Machine-learning estimates, not calculations

| crystal | functional | remark | separation work [J m⁻²] |
|---|---|---|---|
| MoP2 (111) deposited on Ca (100) | estimated r2SCAN+rVV10 | - | 2.1 |
| Pnnm CrB4(100) on I-42d AgGaSe2(110) | estimated r2SCAN+rVV10 | this method failed a lab check: work of separation | 2.62 |
| Li2Se (110) deposited on MgAl2O4 (110) | estimated r2SCAN+rVV10 | - | 1.31 |
| Pd2B (101) deposited on VTc (110) | estimated r2SCAN+rVV10 | - | 4.16 |
| LaGa2 (0001) deposited on Ba2MgWO6 (111) | estimated r2SCAN+rVV10 | this method failed a lab check: work of separation | 1.7 |
| YB6 (110) deposited on AgCuS (010) | estimated r2SCAN+rVV10 | this method failed a lab check: work of separation | 1.52 |
| TiTe2 (0001) deposited on Li (110) | estimated r2SCAN+rVV10 | - | 1.52 |
| Ag (100) deposited on HfH2 (112) | estimated r2SCAN+rVV10 | - | 1.92 |
| YNi2 (110) deposited on MgAu (110) | estimated r2SCAN+rVV10 | - | 2.61 |
| Ta (100) deposited on InGaO3 (10-12) | estimated r2SCAN+rVV10 | this method failed a lab check: work of separation | 3.52 |
| Y2C (0001) deposited on Mo2C (010) | estimated r2SCAN+rVV10 | - | 3.14 |
| WB (112) deposited on Ni3P (100) | estimated r2SCAN+rVV10 | - | 4.56 |